Rough figures, taken from calculations and perturbed at random

We ran approximate r2SCAN on the interstitial Li atom carrying total charge +1 in Ga2O3 (C2/m) (β-phase) and found that its kinetic barrier to long-range diffusion (along [0 1 0]) is 0.26 eV.
When a vacancy left by a missing O atom immediately neighbouring the C_O substitutional defect in c-In2O3 is calculated with approximate HSE06 (remark: C_O–v_O(+8) may not be converged; C_O–v_O(+6) may not be converged; the host may rearrange around C_O–v_O(+8)), the (+8/+6) level measured from the valence band maximum is 0.45 eV.
We ran approximate HSE06 on the first-neighbour pair formed by the H_i defect and a single F atom replacing O in bixbyite Y2O3 and found that its stabilization energy of the pair in F_O(+1) + H_i(+1) → F_O–H_i(+2) is -0.35 eV.
When the Al_Hf substitutional defect adjacent to the O monovacancy in HfZrO4 (Pc) (an ordered alloy) is calculated with approximate HSE06, the -1/-3 level relative to the VBM is 5.4 eV.